Estimated by a model fitted to DFT

- Pd7Se2 (001) (P2_1/c)/ZnTe (100) (F-43m) stack: ML-r²SCAN+rVV10 (remark: this method failed a lab check: work of separation) separation work 1.23 J/m2
- Fm-3m ZrB12(111) on Fm-3m Co2MnAl(111): ML-r²SCAN+rVV10 separation work 5.19 J/m2
- Ta2N (10-10) (P-31m)/Pd5B2 (100) (C2/c) stack: ML-r²SCAN+rVV10 separation work 4.06 J/m2
- Nb5Se4 (110) (I4/m)/Pb (110) (Fm-3m) stack: ML-r²SCAN+rVV10 separation work 0.73 J/m2
- LaRh2 (110) (Fd-3m)/Ti5Al2C3 (0001) (R-3m) stack: ML-r²SCAN+rVV10 separation work 4.15 J/m2
- P4/mmm TiAl(001) on Pnma SrHfO3(101): ML-r²SCAN+rVV10 (remark: this method failed a lab check: work of separation) separation work 2.7 J/m2
- Pd (110) (Fm-3m)/Hf3AlN (010) (Cmcm) stack: ML-r²SCAN+rVV10 separation work 5.42 J/m2
- NbSe2 (0001) (P6_3/mmc)/Nb5Se4 (110) (I4/m) stack: ML-r²SCAN+rVV10 separation work 0.82 J/m2
- P21/c MoO2(100) on Pm-3m TmAu(111): ML-r²SCAN+rVV10 separation work 2.72 J/m2
- MgF2 (110) (P4_2/mnm)/Li2Te (110) (Fm-3m) stack: ML-r²SCAN+rVV10 separation work 0.84 J/m2
- MgB2 (10-11) (P6/mmm)/Ti5Al2C3 (0001) (R-3m) stack: ML-r²SCAN+rVV10 separation work 3.85 J/m2
- W (110) (Pm-3n)/LaZn (100) (Pm-3m) stack: ML-r²SCAN+rVV10 separation work 3.68 J/m2
- ZrN (100) (Fm-3m)/ZrCoBi (100) (F-43m) stack: ML-r²SCAN+rVV10 (remark: this method failed a lab check: work of separation) separation work 2.46 J/m2
- MoP (0001) (P-6m2)/W2B (101) (I4/mcm) stack: ML-r²SCAN+rVV10 separation work 5.89 J/m2
- TbMg (111) (Pm-3m)/K2S (111) (Fm-3m) stack: ML-r²SCAN+rVV10 (remark: this method failed a lab check: work of separation) separation work 0.86 J/m2
- HfW2 (100) (Fd-3m)/ZnAs (100) (Pbca) stack: ML-r²SCAN+rVV10 (remark: this method failed a lab check: work of separation) separation work 3.67 J/m2
- SiTe2 (0001) (P-3m1)/Pt5Se4 (001) (P2_1/c) stack: ML-r²SCAN+rVV10 separation work 0.63 J/m2
- Ni3P (110) (I-4)/Mg3NF3 (100) (Pm-3m) stack: ML-r²SCAN+rVV10 (remark: this method failed a lab check: work of separation) separation work 1.44 J/m2
- LiRhO2 (0001) (R-3m)/LaGaO3 (110) (Pnma) stack: ML-r²SCAN+rVV10 separation work 1.31 J/m2
- Ta2Ni (101) (I4/mcm)/Cu6Sn5 (100) (C2/c) stack: ML-r²SCAN+rVV10 separation work 3.53 J/m2
- C2/m Zn2V2O7(110) on I4/mmm Bi2O2Se(101): ML-r²SCAN+rVV10 separation work 0.44 J/m2
- FeAl6 (111) (Cmcm)/Yb (111) (Fm-3m) stack: ML-r²SCAN+rVV10 separation work 2.1 J/m2
- Sc(0001) on MoSi2(001) (molybdenum disilicide structure): ML-r²SCAN+rVV10 (remark: this method has passed no lab check, and failed one on pairs that react) ideal work of separation (W_sep) 3.9 J/m2
- Pm-3m SrMnO3(111) on Immm CsS(010): ML-r²SCAN+rVV10 separation work 0.99 J/m2